A fitted model's guesses for materials that may not exist

In0.9375Al0.0625As/Zn0.875Cd0.125S0.0625Se0.9375 on GaAs(110)
functional: ML-HSE06 + SOC
remark: this method failed a lab check
conduction band offset ΔEc (positive if lower in In0.9375Al0.0625As): 0.49 eV

InxGa1−xAs (x = 0.5)/Sn heterojunction (substrate: GaAs(001))
functional: ML-HSE06 + SOC
remark: this method failed a lab check
conduction band offset ΔEc (positive if lower in In0.5Ga0.5As): 0.33 eV

InxGa1−xP (x = 0.5)/Al0.625Ga0.375As0.5P0.5 heterojunction (substrate: GaAs(001))
functional: ML-HSE06 + SOC
remark: this method failed a lab check
conduction band offset ΔEc (positive if lower in In0.5Ga0.5P): -0.10 eV

In0.1875Ga0.8125As0.5P0.5/Al0.5625Ga0.4375As0.9375Sb0.0625 heterojunction (substrate: GaAs(001))
functional: ML-HSE06 + SOC
remark: this method failed a lab check
conduction band offset ΔEc (positive if lower in In0.1875Ga0.8125As0.5P0.5): 0.22 eV

InxAl1−xAs (x = 0.9375)/Cd0.25Mg0.75S0.6875Se0.3125 heterojunction (substrate: InP(001))
functional: ML-HSE06 + SOC
remark: this method failed a lab check
conduction band offset ΔEc (positive if lower in In0.9375Al0.0625As): 0.88 eV

CdxMg1−xTe (x = 0.375)/HgxCd1−xTe (x = 0.5) heterojunction (substrate: CdTe(001))
functional: ML-HSE06 + SOC
remark: this method failed a lab check
conduction band offset ΔEc (positive if lower in Cd0.375Mg0.625Te): -1.17 eV

In0.3125Ga0.6875As0.5625Sb0.4375/Ge heterojunction (substrate: GaAs(001))
functional: ML-HSE06 + SOC
remark: this method failed a lab check
conduction band offset ΔEc (positive if lower in In0.3125Ga0.6875As0.5625Sb0.4375): 0.07 eV

InxGa1−xAs (x = 0.25)/GaAs1−xSbx (x = 0.5625) heterojunction (substrate: GaSb(001))
functional: ML-HSE06 + SOC
remark: this method failed a lab check
conduction band offset ΔEc (positive if lower in In0.25Ga0.75As): 0.39 eV

HgxCd1−xS (x = 0.5)/InP heterojunction (substrate: Hg0.5Cd0.5S(001))
functional: ML-HSE06 + SOC
remark: this method failed a lab check
conduction band offset ΔEc (positive if lower in Hg0.5Cd0.5S): 0.68 eV

GaSb/Zn0.1875Mg0.8125Se on InP(001)
functional: ML-HSE06 + SOC
remark: this method failed a lab check
conduction band offset ΔEc (positive if lower in GaSb): -0.02 eV

InxAl1−xAs (x = 0.0625)/AlAs1−xSbx (x = 0.25) heterojunction (substrate: GaAs(110))
functional: ML-HSE06 + SOC
remark: this method failed a lab check
conduction band offset ΔEc (positive if lower in In0.0625Al0.9375As): -0.15 eV

ZnxCd1−xS (x = 0.375)/Al0.875Ga0.125As0.8125P0.1875 heterojunction (substrate: Ge(110))
functional: ML-HSE06 + SOC
remark: this method failed a lab check
conduction band offset ΔEc (positive if lower in Zn0.375Cd0.625S): 0.63 eV